Calculated results with some random noise added

m-HfO2, S on O's site next to S on O's site; approximate HSE06 (remark: a level of S_O–S_O may be missing); pair binding energy (S_O(-1) + S_O(0) → S_O–S_O(-1)): 0.59 eV
4H-SiC, vanadium incorporated on the silicon sublattice adjacent to gallium incorporated on the silicon sublattice; approximate HSE06; binding energy (positive if they attract) (Ga_Si(-1) + vanadium_Si(+1) → Ga_Si–vanadium_Si(0)): 0.85 eV
silicon, nearest-neighbour configuration of one C atom in place of a host Si atom and an extra Na atom between lattice sites; approximate HSE06; binding energy (positive if they attract) (C_Si(0) + Na_i(+1) → C_Si–Na_i(+1)): -0.67 eV
HfZrO4 (Pc), F_O-N_O pair, an ordered alloy; approximate HSE06 (remark: the host may rearrange around F_O–N_O(+6); F_O–N_O(+6) may not be converged); ε(+6/+4) − E_V: 1.17 eV
baddeleyite (ZrO2), nearest-neighbor pair of Y on the Zr site and an Y atom occupying a Zr site; approximate HSE06; binding energy associated with Y_Zr(-1) + Y_Zr(-1) → Y_Zr–Y_Zr(-2): -0.15 eV
alpha-Al2O3 (R-3c), complex of a C_O substitution and fluorine replacing an oxygen atom; approximate HSE06 (remark: C_O–F_O(+7) has rearranged away from the named sites; C_O–F_O(+7) may not be converged; C_O(+6) may not be converged); fixed-charge binding energy for C_O(+6) + F_O(+1) → C_O–F_O(+7): -2 eV